Estimates, from a fitted model

# ML-estimated energy of formation [eV/atom]; ML-estimated rigidity modulus [GPa]; ML-estimated bulk modulus [GPa]; ML-estimated average volume per atom [Å^3]
InN<sub>3</sub> is 0.51, 25, 54, 14.39
MgAl<sub>2</sub> is -0.04, 28, 62, 18.66
IrRuO<sub>4</sub> is -0.98, 100, 294, 10.56
ScP5O14 is -2.63, 33, 39.9, 13.30
Hg<sub>2</sub>PdBr<sub>6</sub> (Fm-3m, no. 225) is -0.54, 7.2, 16.2, 30.2
CeOs is -0.30, 31, 119, 21.6
Ca<sub>2</sub>Mg<sub>0.5</sub>Co<sub>0.5</sub>WO<sub>6</sub> is -2.79, 71, 144, 11.62
Ba2SiH2O5 is -2.71, 27, 60, 13.88